MoSi$_3$P$_2$ (space group P1) / ML-r2SCAN / refractive index 4.1